Formula  Space group  Theory  Polaron effective mass m*$_p$ (electron) [m0]
CuGaGeS$_4$  P4$_2$/m, No. 84  ML-DFT (r2SCAN)  0.51
ZnHfN2  P63/mmc  ML-DFT (r2SCAN)  0.94
Mg$_2$TeO  I$\bar{4}$2d, No. 122  ML-r2SCAN+rVV10 and r2SCAN  0.262
Cu6SnWS8  F-43m  ML-DFT (r2SCAN)  0.229
Rb2Bi2(TeO3)3F2  Cm  ML-DFT (r2SCAN)  1.82
C$_{21}$H$_{36}$O$_8$  P1, No. 1  ML-DFT (r2SCAN)  10.5
Cd4Al6O13  I-43m  ML-DFT (r2SCAN)  0.61
CdI  P6$_3$/mmc, No. 194  ML-r2SCAN+rVV10 and r2SCAN  0.282
Ga$_2$CO  Pna2$_1$, No. 33  ML-DFT (r2SCAN)  0.219
Ac$_2$CdGe$_3$Se$_5$S$_5$  P2$_1$, No. 4  ML-r2SCAN+rVV10 and r2SCAN  0.65
MgGaAlTe$_4$  I$\bar{4}$, No. 82  ML-r2SCAN+rVV10 and r2SCAN  0.46
MgAl2Te4  R-3m  ML-DFT (r2SCAN)  0.268